ML-r2SCAN with HSE06 band edges gives the C(As) defect in B6As [R-3m] (in the growth that favours it most) (remark: further charges may be stable) a formation energy E_f of the defect with charge 0 for a Fermi level at the top of the valence band of 2.14 eV.

ML-r2SCAN+rVV10 with HSE06 band edges predicts that the H(i) defect in Ca2GeAs2 [P21/c] (in the growth that favours it most) (remark: further charges may be stable) has a formation energy E_f of the defect with charge 0 for a Fermi level at the top of the valence band of 1.59 eV.

ML-r2SCAN with HSE06 band edges predicts that the Sn(B) defect in MgB7 [Imma] (in the growth that favours it most) (remark: further charges may be stable) has a formation energy E_f of the defect with charge 0 for a Fermi level at the top of the valence band of 4.40 eV.

ML-r2SCAN with HSE06 band edges predicts that the Te(i) defect in ordered ZnSe0.5Te0.5 [P-4m2] (in the growth that favours it most) (remark: further charges may be stable) has a formation energy E_f of the defect with charge 0 for a Fermi level at the top of the valence band of 2.61 eV.

ML-r2SCAN+rVV10 with HSE06 band edges gives the V(Ag) defect in CaLaAgS3 [P21/m] (in the growth that favours it most) (remark: further charges may be stable) a formation energy E_f of the defect with charge 0 for a Fermi level at the top of the valence band of 1.00 eV.

ML-r2SCAN with HSE06 band edges gives the V(Y) defect in YRhTe [F-43m] (in the growth that favours it most) (remark: further charges may be stable) a formation energy E_f of the defect with charge 0 for a Fermi level at the top of the valence band of 1.73 eV.

ML-r2SCAN with HSE06 band edges gives the Ba(Mg) defect in BaMg2As2 [P-3m1] (in the growth that favours it most) (remark: further charges may be stable) a formation energy E_f of the defect with charge 0 for a Fermi level at the top of the valence band of 1.73 eV.

ML-r2SCAN+rVV10 with HSE06 band edges predicts that Li on Cd's site in CdInAsS [R3m] (in the growth that favours it most) (remark: further charges may be stable) has a formation energy E_f of the defect with charge 0 for a Fermi level at the top of the valence band of 1.04 eV.

ML-r2SCAN+rVV10 with HSE06 band edges predicts that O on Br's site in NbZnTeBr3Cl2 [C2] (in the growth that favours it most) (remark: further charges may be stable) has a formation energy E_f of the defect with charge 0 for a Fermi level at the top of the valence band of 1.81 eV.

ML-r2SCAN with HSE06 band edges gives O on S's site in Ir2S3 [Pbcn] (in the growth that favours it most) (remark: further charges may be stable) a formation energy E_f of the defect with charge 0 for a Fermi level at the top of the valence band of 0.89 eV.

ML-r2SCAN with HSE06 band edges gives Zr on Be's site in BeZrN2 [R-3m] (in the growth that favours it most) (remark: further charges may be stable) a formation energy E_f of the defect with charge 0 for a Fermi level at the top of the valence band of 1.68 eV.

ML-r2SCAN with HSE06 band edges gives the Li(Cd) defect in Cu2CdSnSe2S2 [C2] (in the growth that favours it most) (remark: further charges may be stable) a formation energy E_f of the defect with charge 0 for a Fermi level at the top of the valence band of 0.70 eV.

ML-r2SCAN with HSE06 band edges predicts that Ge on P's site in NiGeP2 [I-42d] (in the growth that favours it most) (remark: further charges may be stable) has a formation energy E_f of the defect with charge 0 for a Fermi level at the top of the valence band of 0.89 eV.

ML-r2SCAN+rVV10 with HSE06 band edges gives the Ni(W) defect in WMo2Se4S2 [P3m1] (in the growth that favours it most) (remark: further charges may be stable) a formation energy E_f of the defect with charge 0 for a Fermi level at the top of the valence band of 2.46 eV.

ML-r2SCAN+rVV10 with HSE06 band edges predicts that N on Se's site in InBi3Se6 [P21/m] (in the growth that favours it most) (remark: further charges may be stable) has a formation energy E_f of the defect with charge 0 for a Fermi level at the top of the valence band of 3.22 eV.

ML-r2SCAN+rVV10 with HSE06 band edges predicts that the Zn(Hg) defect in ordered Zn0.5Hg0.5Te [I-42d] (in the growth that favours it most) (remark: further charges may be stable) has a formation energy E_f of the defect with charge 0 for a Fermi level at the top of the valence band of 0.01 eV.

ML-r2SCAN+rVV10 with HSE06 band edges predicts that the Ba(Sr) defect in BaSr2As2 [P-3m1] (in the growth that favours it most) (remark: further charges may be stable) has a formation energy E_f of the defect with charge 0 for a Fermi level at the top of the valence band of 0.30 eV.

ML-r2SCAN with HSE06 band edges gives Ru on Al's site in GaAl2N3 [Cm] (in the growth that favours it most) (remark: further charges may be stable) a formation energy E_f of the defect with charge 0 for a Fermi level at the top of the valence band of 4.08 eV.

ML-r2SCAN+rVV10 with HSE06 band edges predicts that the V(Mg) defect in Mg3As2 [P-3m1] (in the growth that favours it most) (remark: further charges may be stable) has a formation energy E_f of the defect with charge 0 for a Fermi level at the top of the valence band of 1.91 eV.

ML-r2SCAN with HSE06 band edges gives V on Nb's site in Ca2LaNbO6 [Pc] (in the growth that favours it most) (remark: further charges may be stable) a formation energy E_f of the defect with charge 0 for a Fermi level at the top of the valence band of 0.58 eV.

ML-r2SCAN+rVV10 with HSE06 band edges gives the Gd(Ce) defect in CeSbS3 [R-3] (in the growth that favours it most) (remark: further charges may be stable) a formation energy E_f of the defect with charge 0 for a Fermi level at the top of the valence band of 0.84 eV.

ML-r2SCAN+rVV10 with HSE06 band edges predicts that the Ti(Sc) defect in ScSb3Te6 [R-3m] (in the growth that favours it most) (remark: further charges may be stable) has a formation energy E_f of the defect with charge 0 for a Fermi level at the top of the valence band of 0.50 eV.

ML-r2SCAN with HSE06 band edges gives the Mg(La) defect in BaLa2O4 [Fd-3m] (in the growth that favours it most) (remark: further charges may be stable) a formation energy E_f of the defect with charge 0 for a Fermi level at the top of the valence band of 2.69 eV.

ML-r2SCAN with HSE06 band edges predicts that the Nd(Zn) defect in Cu2ZnGeS4 [I-4] (in the growth that favours it most) (remark: further charges may be stable) has a formation energy E_f of the defect with charge 0 for a Fermi level at the top of the valence band of 2.88 eV.

ML-r2SCAN with HSE06 band edges predicts that the Al(Be) defect in ordered BeSe0.75S0.25 [R3m] (in the growth that favours it most) (remark: further charges may be stable) has a formation energy E_f of the defect with charge 0 for a Fermi level at the top of the valence band of 1.83 eV.

ML-r2SCAN with HSE06 band edges gives Se on Pd's site in PdSeS [Pca21] (in the growth that favours it most) (remark: further charges may be stable) a formation energy E_f of the defect with charge 0 for a Fermi level at the top of the valence band of 0.83 eV.

ML-r2SCAN+rVV10 with HSE06 band edges gives the Zn(Ca) defect in ZnCa2Se3 [Cc] (in the growth that favours it most) (remark: further charges may be stable) a formation energy E_f of the defect with charge 0 for a Fermi level at the top of the valence band of 0.46 eV.

ML-r2SCAN with HSE06 band edges predicts that the Mg(Al) defect in ordered RhAlSe0.5S1.5 [C2] (in the growth that favours it most) (remark: further charges may be stable) has a formation energy E_f of the defect with charge 0 for a Fermi level at the top of the valence band of 1.34 eV.

ML-r2SCAN+rVV10 with HSE06 band edges predicts that Se on P's site in Cs4Zn3Sb3P [P21] (in the growth that favours it most) (remark: further charges may be stable) has a formation energy E_f of the defect with charge 0 for a Fermi level at the top of the valence band of 1.35 eV.

ML-r2SCAN with HSE06 band edges predicts that the N(O) defect in cubic ZrOS (in the growth that favours it most) (remark: further charges may be stable) has a formation energy E_f of the defect with charge 0 for a Fermi level at the top of the valence band of 1.90 eV.

ML-r2SCAN with HSE06 band edges predicts that Be on Zn's site in Zn3BeS4 [I-42m] (in the growth that favours it most) (remark: further charges may be stable) has a formation energy E_f of the defect with charge 0 for a Fermi level at the top of the valence band of 0.10 eV.

ML-r2SCAN with HSE06 band edges gives the V(Ge) defect in ZrGeO4 [P21] (in the growth that favours it most) (remark: further charges may be stable) a formation energy E_f of the defect with charge 0 for a Fermi level at the top of the valence band of 6.22 eV.